# Approximate values from a learned model

The (11-20) surface of Nb2Ti5 (R-3m) was studied in ML-DFT-PBEsol, where its surface energy σ equals 2.12 J/m2.